Estimates for ideal, clean interfaces

Compound & Functional & Remark & Ideal work of separation (W_sep) [J/m^2] \\
\hline
Pd4S(001) (P-421c)/KBr(100) (Fm-3m) junction & estimated r2SCAN+rVV10 & this method failed a lab check: work of separation & 0.64 \\